Output of a DFT surrogate for possibly hypothetical materials:

TlGa2GeSb2Se5 (space group Pbam) by ML-r2SCAN+rVV10 -> predicted band gap 1.03 eV